Machine-learning estimates, not calculations

tetragonal BaNb4O6(001)/cubic LiCl(100)
functional: ML-r²SCAN+rVV10
remark: this method failed a lab check: work of separation
ideal work of separation: 0.62 J/m2

P-6m2 WC(11-20) on Fd-3m C(100)
functional: ML-r²SCAN+rVV10
remark: this method failed a lab check: work of separation
ideal work of separation: 5.22 J/m2

rhombohedral Ba2BiSbO6(10-11)/rhombohedral CaPtF6(01-12)
functional: ML-r²SCAN+rVV10
ideal work of separation: 0.67 J/m2

cubic YMg(100)/orthorhombic HfSi2(001)
functional: ML-r²SCAN+rVV10
ideal work of separation: 2.8 J/m2

cubic PdCu3(100)/cubic ZnGa2O4(100)
functional: ML-r²SCAN+rVV10
remark: this method failed a lab check: work of separation
ideal work of separation: 1.89 J/m2

orthorhombic LaGaO3(100)/cubic ZnS(110)
functional: ML-r²SCAN+rVV10
ideal work of separation: 1.3 J/m2

I41/a BaWO4(101) on P63mc CdS(10-10)
functional: ML-r²SCAN+rVV10
ideal work of separation: 0.59 J/m2

rhombohedral Ti8C5(0001)/orthorhombic LaYO3(110)
functional: ML-r²SCAN+rVV10
remark: this method failed a lab check: work of separation
ideal work of separation: 2.23 J/m2

Cmce CoGe2(201) on P63/mmc Cd(0001)
functional: ML-r²SCAN+rVV10
ideal work of separation: 1.12 J/m2

trigonal CaZn2As2(0001)/trigonal SrSb2O6(11-20)
functional: ML-r²SCAN+rVV10
ideal work of separation: 0.89 J/m2

CuAu(101) on Al-ended Ti2AlN(0001) (211 MAX structure)
functional: ML-r²SCAN+rVV10
remark: this method has passed no lab check, and failed one on pairs that react
ideal work of separation: 3.06 J/m2

orthorhombic Cu3Ge(001)/hexagonal Na3P(10-10)
functional: ML-r²SCAN+rVV10
remark: this method failed a lab check: work of separation
ideal work of separation: 0.97 J/m2

P63/mmc PtSn(10-10) on R-3m RbHoSe2(10-11)
functional: ML-r²SCAN+rVV10
remark: this method failed a lab check: work of separation
ideal work of separation: 0.67 J/m2

chalcopyrite CaGeN2(110)/trigonal CaZn2P2(0001)
functional: ML-r²SCAN+rVV10
ideal work of separation: 1.15 J/m2

cubic Ir(100)/hexagonal Ru(10-10)
functional: ML-r²SCAN+rVV10
ideal work of separation: 6.27 J/m2

D022 NbGa3(001)/cubic ScPtSb(110)
functional: ML-r²SCAN+rVV10
remark: this method failed a lab check: work of separation
ideal work of separation: 2.2 J/m2